Machine-learning estimates, not calculations

P2/c InNbO4(010) on I41/a BaMoO4(001) by estimated r2SCAN+rVV10 -> interfacial work of separation 0.8 J/m2